Machine-learning estimates for possibly hypothetical materials (not calculations)

ML-r2SCAN run on SrGa4S7 [Pmn2_1], 300 K finished: κ_lat (grain size 100 nm) = 0.8 W m⁻¹ K⁻¹
ML-r2SCAN run on BaCuScS3 [Cmcm], 300 K finished: κ_lat (grain size 100 nm) = 2.3 W m⁻¹ K⁻¹
ML-r2SCAN+rVV10 run on Ca3SnSe4 [Pmm2], at 300 K finished: κ_lat (grain size 100 nm) = 2.6 W m⁻¹ K⁻¹
ML-r2SCAN run on CaSmNiO3Cl [Pc], 300 K finished: κ_lat (grain size 100 nm) = 2.3 W m⁻¹ K⁻¹
ML-r2SCAN+U run on Mg3CdO4 [Pm-3m], at 300 K finished: κ_lat (grain size 100 nm) = 6 W m⁻¹ K⁻¹
ML-r2SCAN run on PrBi3O6 [C2/c], 300 K finished: κ_lat (grain size 100 nm) = 1.4 W m⁻¹ K⁻¹
ML-r2SCAN run on La3FeInS7 [P6_3], 300 K finished: κ_lat (grain size 100 nm) = 0.7 W m⁻¹ K⁻¹
ML-r2SCAN run on Y2ScMo3N9 [Cmcm], at 300 K finished: κ_lat (grain size 100 nm) = 4.2 W m⁻¹ K⁻¹
ML-r2SCAN+rVV10 run on WMo3Te4S4 [P-6m2], at 300 K finished: κ_lat (grain size 100 nm) = 15 W m⁻¹ K⁻¹
ML-r2SCAN run on LaNi2BiRh2O8 [R-3m], 300 K finished: κ_lat (grain size 100 nm) = 3.4 W m⁻¹ K⁻¹
ML-r2SCAN run on BaMg8CdSe10 [P3m1], at 300 K finished: κ_lat (grain size 100 nm) = 3.2 W m⁻¹ K⁻¹
ML-r2SCAN+rVV10 run on CsBaPS4 [Pnma], at 300 K finished: κ_lat (grain size 100 nm) = 0.5 W m⁻¹ K⁻¹
ML-r2SCAN run on RbB3O5 [C2/c], at 300 K finished: κ_lat (grain size 100 nm) = 2.8 W m⁻¹ K⁻¹
ML-r2SCAN+rVV10 run on BaCa5S6 [C2/m], 300 K finished: κ_lat (grain size 100 nm) = 3.3 W m⁻¹ K⁻¹
ML-r2SCAN+rVV10 run on K6Ba5Ti4Se2S17 [Pmn2_1], 300 K finished: κ_lat (grain size 100 nm) = 0.5 W m⁻¹ K⁻¹
ML-r2SCAN run on Nd3Ga5SiSb12O40 [P3], at 300 K finished: κ_lat (grain size 100 nm) = 2.3 W m⁻¹ K⁻¹
ML-r2SCAN run on SiZnF6 [R-3], at 300 K finished: κ_lat (grain size 100 nm) = 4.2 W m⁻¹ K⁻¹
ML-r2SCAN run on La2CuInS5 [Pnma], 300 K finished: κ_lat (grain size 100 nm) = 1.0 W m⁻¹ K⁻¹
ML-r2SCAN run on scandium orthoniobate [Pnc2], 300 K finished: κ_lat (grain size 100 nm) = 5 W m⁻¹ K⁻¹
ML-r2SCAN run on Ho6ZnInSbTe10 [P-1], 300 K finished: κ_lat (grain size 100 nm) = 0.7 W m⁻¹ K⁻¹
ML-r2SCAN run on Li4CoGe2Se7 [C2], 300 K finished: κ_lat (grain size 100 nm) = 2.2 W m⁻¹ K⁻¹
ML-r2SCAN+U run on potassium tetrafluoromanganate(III) [P2_1/c], 300 K finished: κ_lat (grain size 100 nm) = 1.2 W m⁻¹ K⁻¹
ML-r2SCAN+rVV10 run on Cd8In16Sn7GeSb32 [P-1], 300 K finished: κ_lat (grain size 100 nm) = 1.6 W m⁻¹ K⁻¹
ML-r2SCAN run on Cs3Ba3CuSn8Pd [C2], 300 K finished: κ_lat (grain size 100 nm) = 0.37 W m⁻¹ K⁻¹